Estimates for ideal, clean interfaces

[ML-predicted r2SCAN+rVV10] Pm-3m SrHg(100)/Im-3m sodium(100) junction: W_sep = 0.89 J/m^2